Estimated by a model fitted to DFT

We ran ML-estimated r2SCAN+rVV10 on CuZn(110) on LaScO3(001) (orthorhombic perovskite structure) (remark: this method failed a lab check: a work of adhesion's change between two substrates) and found that its interfacial cleavage energy is 1.05 J m-2. When Fm-3m ScSb(100)/P6₃/mmc Co(0001) is calculated with ML-estimated r2SCAN+rVV10, the work of separation (WoS) is 2.43 J m-2. We ran ML-estimated r2SCAN+rVV10 on I4/mcm Zr₂Ni(101)/Pm-3m YbHg(100) and found that its work of separation (WoS) is 2.61 J m-2. When P6₃/mmc V₂GaC(0001)/Fd-3m ScNi₂(111) is calculated with ML-estimated r2SCAN+rVV10, the work of separation (WoS) is 5.52 J m-2. When P63/mmc CuS(0001) on P63/mcm Sc5Si3(0001) is calculated with ML-estimated r2SCAN+rVV10, the work of separation (WoS) is 3.68 J m-2. When Fm-3m NdTe(100)/P-42₁m BaS₃(001) is calculated with ML-estimated r2SCAN+rVV10 (remark: this method failed a lab check: work of separation), the work of separation (WoS) is 1.13 J m-2. When Fd-3m Ge(110)/Cmcm BaCu₄S₃(011) is calculated with ML-estimated r2SCAN+rVV10, the work of separation (WoS) is 1.13 J m-2. We ran ML-estimated r2SCAN+rVV10 on Im-3m Mo(100)/P6/mmm NdGa₂(10-11) and found that its work of separation (WoS) is 3.56 J m-2. When Pnnm FeAs₂(010)/P312 SrGeTeO₆(11-20) is calculated with ML-estimated r2SCAN+rVV10, the work of separation (WoS) is 1.55 J m-2. We ran ML-estimated r2SCAN+rVV10 on Pnma Ir₃Si₄(100)/F-43m ZnS(100) (remark: this method failed a lab check: work of separation) and found that its work of separation (WoS) is 1.35 J m-2. When P-6m2 WN(10-10)/Pbcm PbO(100) is calculated with ML-estimated r2SCAN+rVV10 (remark: this method failed a lab check: work of separation), the work of separation (WoS) is 0.5 J m-2. We ran ML-estimated r2SCAN+rVV10 on I-42d CuInSe₂(101)/R-3m MgCN₂(01-12) and found that its work of separation (WoS) is 0.43 J m-2. We ran ML-estimated r2SCAN+rVV10 on I4/mmm WSi₂(110)/Pm-3m LuMg(100) and found that its work of separation (WoS) is 3.3 J m-2. When Fm-3m Cu(100)/C2/m Ti₈Se₃(20-1) is calculated with ML-estimated r2SCAN+rVV10, the work of separation (WoS) is 3.51 J m-2. When I4/mmm Gd₂BiO₂(101)/Pm-3m FeCo(110) is calculated with ML-estimated r2SCAN+rVV10, the work of separation (WoS) is 1.87 J m-2. When Pnma SrZrO3(010) on Fd-3m C(100) is calculated with ML-estimated r2SCAN+rVV10, the work of separation (WoS) is 2.83 J m-2.